Rough figures, taken from calculations and perturbed at random.

Our approximate HSE06 + SOC estimate of the electron barrier from the first layer into the second for the InP/In<sub>0.75</sub>Al<sub>0.25</sub>P<sub>0.9375</sub>Sb<sub>0.0625</sub> heterojunction, strained to InP (001) is about 0.2 eV.
The approximate HSE06 + SOC result for the electron barrier from the first layer into the second of the InAs<sub>1−x</sub>P<sub>x</sub> (x = 0.1875)/InAs heterojunction, strained to InAs<sub>0.875</sub>P<sub>0.125</sub> (001) is about -0.1 eV.
If you need the electron barrier from the first layer into the second for the In<sub>x</sub>Al<sub>1−x</sub>Sb (x = 0.5)/In<sub>0.5625</sub>Al<sub>0.375</sub>Ga<sub>0.0625</sub>Sb heterojunction, strained to In<sub>0.5</sub>Al<sub>0.5</sub>Sb (001), approximate HSE06 + SOC gives about -0.46 eV.
Within approximate HSE06 + SOC, the electron barrier from the first layer into the second for In0.4375Al0.3125Ga0.25P/In0.25Al0.75P on GaAs(001) comes to -0.3 eV.
Note on the In<sub>0.6875</sub>Al<sub>0.3125</sub>As<sub>0.75</sub>P<sub>0.25</sub>/In<sub>0.875</sub>Al<sub>0.125</sub>As<sub>0.75</sub>P<sub>0.25</sub> heterojunction, strained to InP (001): electron barrier from the first layer into the second with approximate HSE06 + SOC is -0.40 eV.
For the LaScO<sub>3</sub>/BaTiO<sub>3</sub> heterojunction, strained to LaScO<sub>3</sub> (001) (remark: this method failed a lab check: barrier for electrons), the electron barrier from the first layer into the second expected from approximate dielectric-dependent hybrid + SOC is -2.72 eV.
[approximate HSE06 + SOC] The electron barrier from the first layer into the second for the InAs/Zn<sub>0.4375</sub>Cd<sub>0.5625</sub>S<sub>0.3125</sub>Te<sub>0.6875</sub> heterojunction, strained to GaSb (110) (remark: this method failed a lab check: barrier for electrons) is 0.77 eV.
The electron barrier from the first layer into the second that approximate HSE06 + SOC assigns to Hg0.25Cd0.5625Mg0.1875S0.6875Se0.3125/Zn0.0625Mg0.9375S0.25Se0.75 on MgS0.125Se0.875(001) is 1.2 eV.
Property: electron barrier from the first layer into the second; system: the CdS<sub>1−x</sub>Se<sub>x</sub> (x = 0.6875)/ZnS<sub>1−x</sub>Te<sub>x</sub> (x = 0.8125) heterojunction, strained to ZnTe (001); approximate HSE06 + SOC value: 1.09 eV.
Result for the Al<sub>x</sub>Ga<sub>1−x</sub>P (x = 0.1875)/In<sub>0.25</sub>Al<sub>0.0625</sub>Ga<sub>0.6875</sub>P heterojunction, strained to GaP (001), approximate HSE06 + SOC level, electron barrier from the first layer into the second: 0.2 eV.
The electron barrier from the first layer into the second that approximate dielectric-dependent hybrid + SOC assigns to the K<sub>x</sub>Ag<sub>1−x</sub>SbO<sub>3</sub> (x = 0.5)/SrSn<sub>x</sub>Ge<sub>1−x</sub>O<sub>3</sub> (x = 0.75) heterojunction, strained to BaGeO<sub>3</sub> (001) (remark: this method failed a lab check: barrier for electrons) is about 2.1 eV.
